What's the ML-estimated formation energy of CoMoS6Sr2? It's -1.35 eV/atom.
The ML-estimated formation enthalpy of AuGe (room temperature) is 0.03 eV/atom.